# Machine-learning estimates (not first-principles results)

ML-r²SCAN with HSE06 band edges run on Li4GeO4 [Cmcm], As on O's site (remark: further charges may be stable) finished: acceptor ionization energy (-1/0) = 3.89 eV
ML-hybrid DFT (HSE06) run on Cs2Sn3Ge4O15 [P63/m] finished: ε_∞ = 2.99
ML-hybrid DFT (HSE06) run on Mg2 O4 Si1 [Fd-3m], As atom occupying an O lattice site (remark: further charges may be stable) finished: acceptor ionization energy (-1/0) = 4.46 eV
ML-r²SCAN+rVV10 run on amorphous K0.6Zn0.2Ba0.14Ca0.06O0.28N0.28 (remark: a learned potential made the glass) finished: density = 3.76 g cm⁻³